Estimated by a model fitted to DFT

ML-r²SCAN+rVV10 run on I4/m Nb5Se4(100) on P3221 SiO2(10-10) (remark: this method failed a lab check: work of separation) finished: work of separation (WoS) = 1.1 J m-2